Machine-learning estimates.

ML-r2SCAN+rVV10 predicts that orthorhombic PrScO$_{3}$(101) on top of rhombohedral RbTbS$_{2}$(10-14) (remark: this method failed a lab check) has a separation work of 1.22 J/m².
ML-r2SCAN+rVV10 predicts that orthorhombic BaPbO$_{3}$(110) on top of cubic Li$_{3}$NbO$_{4}$(100) (remark: this method failed a lab check) has a separation work of 1.06 J/m².